Surrogate-model predictions

Task: estimate the surrogate DFT-HSE06 result for the Te_{Si}-Mn_{i} complex in diamond cubic Si.
Answer: pairing energy for (Te_{Si}–Mn_{i})⁺² formed from Te_{Si}⁺¹ + Mn_{i}⁺¹ (isolated defects minus complex) 0.26 eV